TiMn2Rh in I4/mmm by ML-r2SCAN => largest local moment 3.70 μ_B